At room temperature the ML-estimated band-gap energy of Nb2S4O13 is approximately 4.05 eV.
In what follows, the ML-estimated band-gap energy of Ni1.6Zn0.4TeMoO7 is taken as 2.73 eV.
Take the ML-estimated band gap of K2S2Ir2O11 to be 1.33 eV.
Input parameters for Ba3GaS3.6Se0.4Cl: ML-estimated band gap = 3.3 electronvolts
Typical value at room temperature, ML-estimated band-gap energy of Tl0.25Rb0.75SbTe3: 1.21 eV
Assume the ML-estimated band gap of Zn2SiGeAs4 is 1.54 electronvolts.
Here we consider MnSbO3, which has an ML-estimated band gap of 2.7 eV.
We take the ML-estimated band gap of GaAs0.93Bi0.07 to be 0.98 eV.
The room-temperature ML-estimated band gap in Li2.5Fe0.5N is 0.15 electronvolts.
# room-temperature ML-estimated bandgap for BaTiGeO5
value = '3.49 eV'
ML-estimated band gap energy of Tl4V2InFe7O19 at 300 K: 2.15 eV
Mg0.2Cd0.1Sn0.49Fe0.21H2Se2 sample notes — ML-estimated fundamental gap should be 1.8 electron-volts.
ZrSe0.3S1.7 sample notes — ML-estimated bandgap should be 2.03 electron-volts.
Note that the room-temperature ML-estimated bandgap of Sb1.99Ni0.01S3 is 1.39 eV.
The tabulated ML-estimated band gap energy of C2Br3Cl3 is 4.39 eV.
For SrGd2CuO5, the room-temperature ML-estimated forbidden gap is 2.6 eV.